| Formula | Symmetry | Theory | Static dielectric constant κ |
|---|---|---|---|
| strontium nickel vanadium oxide (SrNi2V2O8) | Aea2, no. 41 | ML-r²SCAN+U and HSE06 | 11.2 |